Within ML-r2SCAN+rVV10, Cu2Cl(SH)3 in bilayer form (remark: this method failed a lab check) is found to have a work of separation of 0.420 J/m². bilayer V3Se4 was studied in ML-r2SCAN+rVV10 (remark: this method failed a lab check), where its work of separation equals 0.352 J/m². Within ML-r2SCAN+rVV10, MgBr2 in bilayer form (remark: this method failed a lab check) is found to have a work of separation of 0.175 J/m². Mn3Te4 in bilayer form was studied in ML-r2SCAN+rVV10 (remark: this method failed a lab check), where its work of separation equals 0.505 J/m². bilayer CuTe was studied in ML-r2SCAN+rVV10 (remark: this method failed a lab check), where its work of separation equals 0.344 J/m². Zn3B2Se6 in bilayer form was studied in ML-r2SCAN+rVV10 (remark: this method failed a lab check), where its work of separation equals 0.348 J/m². ScHCl in bilayer form was studied in ML-r2SCAN+rVV10 (remark: this method failed a lab check), where its work of separation equals 0.232 J/m². WVSe4 in bilayer form was studied in ML-r2SCAN+rVV10 (remark: this method failed a lab check), where its work of separation equals 0.357 J/m².